At the ML-r2SCAN+D3 level, amorphous Si21Sb12S67 (remark: a learned potential made the glass) shows a formation energy per atom of -0.47 eV per atom.